Estimates, from a fitted model

Each compound, then its ML-estimated band gap [eV]
Bi<sub>2</sub>Pd<sub>2</sub>O<sub>7</sub> = 0.90
InSb<sub>0.75</sub>As<sub>0.25</sub> = 0.13
Na<sub>4</sub>SrN<sub>2</sub> = 1.22
K<sub>3</sub>ErSb<sub>2</sub> = 0.93
KYW<sub>3</sub>O<sub>8</sub> = 1.19
Li<sub>2</sub>As<sub>4</sub>CO<sub>12</sub> = 5.25
Cs<sub>0.95</sub>K<sub>0.05</sub>SnI<sub>2</sub>Br = 1.38
BeIn2O4 = 3.60
MoCu<sub>3</sub>Se<sub>4</sub> = 1.64
Cu<sub>3</sub>Te<sub>1.8</sub>Mo<sub>0.2</sub>Br<sub>2</sub>O<sub>6</sub> = 2.17
InAs0.27P0.73 = 1.12
KEuMnS<sub>4</sub> = 1.05
CaO0.8S0.2 = 5.18
Rb<sub>2</sub>GdSbPbS<sub>6</sub> = 1.88
BaCu<sub>0.04</sub>Ag<sub>1.96</sub>GeTe<sub>4</sub> = 0.94
AlN5Si3 = 5.71
Lu<sub>0.69</sub>Tb<sub>0.31</sub>VO<sub>4</sub> = 3.59
ZnGe<sub>0.03</sub>As<sub>0.97</sub> = 0.96
KYSe<sub>2</sub> = 3.27
Li₃CeCl₆ = 3.87
Ca<sub>0.92</sub>Sr<sub>0.08</sub>MgZnN<sub>2</sub> = 2.53
FeAs<sub>2</sub>Te = 0.38
K<sub>0.9</sub>Cs<sub>0.1</sub>N<sub>4</sub>SeO<sub>3</sub>F<sub>9</sub> = 4.38
AgPb<sub>2</sub>I<sub>5</sub> = 2.02
Cu0.85Al0.9Se2.15 = 2.37
Zn3LiSn2O6 = 2.79
BaRh2O4 = 1.76
InP<sub>12</sub>O<sub>5</sub> = 1.95
In<sub>2</sub>Si<sub>4</sub>Pd<sub>3</sub>Se<sub>10</sub> = 1.41
CsK<sub>2</sub>As<sub>0.4</sub>Sb<sub>0.6</sub> = 1.01
Cs2RbEuCl6 = 3.10
CsAg0.05Cu1.95Cl3 = 4.17